Crystal, Theory, Remark, Vt shift [V]
"amorphous SiO2/HfO2 with a mixed-oxide dipole layer (50% Ba, 50% V)", ML-r²SCAN, a learned potential made the glass; this method failed a lab check; the HfO2 is largely crystalline, -0.775
"amorphous SiO2/HfO2 with a mixed-oxide dipole layer (75% Y, 25% Pr)", ML-r²SCAN, a learned potential made the glass; this method failed a lab check; the HfO2 is largely crystalline, -0.457
amorphous SiO2/HfO2 interface modified by a layer of terbium oxide, ML-r²SCAN, a learned potential made the glass; this method failed a lab check; the HfO2 is largely crystalline, -0.410
a-SiO2/HoO_x/a-HfO2 (10.9×10¹⁴ Ho atoms/cm² in the interlayer), ML-r²SCAN, a learned potential made the glass; this method failed a lab check; the HfO2 is largely crystalline, -0.340
"amorphous SiO2/HfO2 with a mixed-oxide dipole layer (75% Po, 25% Dy)", ML-r²SCAN, a learned potential made the glass; this method failed a lab check; the HfO2 is largely crystalline, -0.785
"amorphous SiO2/HfO2 with a mixed-oxide dipole layer (75% Ca, 25% Ga)", ML-r²SCAN, a learned potential made the glass; this method failed a lab check; the HfO2 is largely crystalline, -0.661
"amorphous SiO2/HfO2 with a mixed-oxide dipole layer (50% La, 50% Ti)", ML-r²SCAN, a learned potential made the glass; this method failed a lab check; the HfO2 is largely crystalline, -0.355
"amorphous SiO2/HfO2 with a mixed-oxide dipole layer (75% Sr, 25% Sc)", ML-r²SCAN, a learned potential made the glass; this method failed a lab check; the HfO2 is largely crystalline, -0.958
amorphous SiO2/HfO2 with an oxide layer of 75% B and 25% Na, ML-r²SCAN, a learned potential made the glass; this method failed a lab check; the HfO2 is largely crystalline, -0.791
a-SiO2/PO_x/a-HfO2 (3.6×10¹⁴ P atoms/cm² in the interlayer), ML-r²SCAN, a learned potential made the glass; this method failed a lab check; the HfO2 is largely crystalline, -0.478
"amorphous SiO2/HfO2 with a mixed-oxide dipole layer (50% Pb, 50% La)", ML-r²SCAN, a learned potential made the glass; this method failed a lab check; the HfO2 is largely crystalline, -0.804
"amorphous SiO2/HfO2 with a mixed-oxide dipole layer (50% Tb, 50% Dy)", ML-r²SCAN, a learned potential made the glass; this method failed a lab check; the HfO2 is largely crystalline, -0.400
"amorphous SiO2/HfO2 with a mixed-oxide dipole layer (75% Zr, 25% Ra)", ML-r²SCAN, a learned potential made the glass; this method failed a lab check; the HfO2 is largely crystalline, -0.493
"amorphous SiO2/HfO2 with a mixed-oxide dipole layer (50% Al, 50% Ga)", ML-r²SCAN, a learned potential made the glass; this method failed a lab check; the HfO2 is largely crystalline, 0.166
"amorphous SiO2/HfO2 with an oxide layer of Y, at 3.6×10¹⁴ cations/cm²", ML-r²SCAN, a learned potential made the glass; this method failed a lab check; the HfO2 is largely crystalline, -0.389
"amorphous SiO2/HfO2 with a mixed-oxide dipole layer (50% Dy, 50% Sn)", ML-r²SCAN, a learned potential made the glass; this method failed a lab check; the HfO2 is largely crystalline, -0.201